Surrogate-model predictions

estimated r2SCAN+rVV10 gives cubic ZnAl2O4(100) deposited on cubic Cu3TaSe4(100) a W_sep of 0.8 J m-2.
estimated r2SCAN+rVV10 predicts that cubic Ac(111) deposited on cubic LuIr2(111) has a W_sep of 3.55 J m-2.
estimated r2SCAN+rVV10 gives Pm-3m FeCo(110) on C2/m Pt3Si(10-1) a W_sep of 3.67 J m-2.
estimated r2SCAN+rVV10 predicts that cubic HfIr3(111) deposited on cubic LaZn(110) has a W_sep of 3.51 J m-2.
estimated r2SCAN+rVV10 predicts that cubic ErSb(100) deposited on cubic InTe(100) has a W_sep of 1.03 J m-2.
estimated r2SCAN+rVV10 gives P63/mmc Pt2Si3(10-10) on P63/mmc Ru(0001) a W_sep of 3.58 J m-2.
estimated r2SCAN+rVV10 predicts that hexagonal ThNi2(10-10) deposited on cubic LaH2(110) has a W_sep of 2.86 J m-2.
estimated r2SCAN+rVV10 gives I4/mmm TaNi2(112) on F-43m HfPdSn(100) (remark: this method failed a lab check: work of separation) a W_sep of 3.84 J m-2.
estimated r2SCAN+rVV10 predicts that cubic V3Ge(100) deposited on cubic PrH2(110) has a W_sep of 2.08 J m-2.
estimated r2SCAN+rVV10 gives Pnma IrSi(101) on I41/a SrZnF4(101) (remark: this method failed a lab check: work of separation) a W_sep of 1.35 J m-2.
estimated r2SCAN+rVV10 gives hexagonal TiB2(10-11) deposited on rhombohedral RbTbS2(10-14) (remark: this method failed a lab check: work of separation) a W_sep of 1.1 J m-2.
estimated r2SCAN+rVV10 gives cubic Nb3Pt(100) deposited on monoclinic HfSe3(001) (remark: this method failed a lab check: work of separation) a W_sep of 2.29 J m-2.